1. hexagonal Sn3Te2S2 [P6_3mc, No. 186]: ML-r²SCAN+rVV10 ω_p 2.13 eV
2. monoclinic IrLa3C4 [C2/m, No. 12]: ML-r2SCAN ω_p 2.30 eV